A fitted model's guesses for known or invented materials (not first-principles results)

When Sr<sub>2</sub>IrMg<sub>2</sub> in I4/mmm is calculated with ML-r2SCAN meta-GGA, the C<sub>66</sub> is 25.2 GPa. When BaAl<sub>4</sub>Se<sub>7</sub> in Pmn2<sub>1</sub> is calculated with ML-r2SCAN meta-GGA, the effective mass of electrons along the crystallographic c axis is 0.72 m0.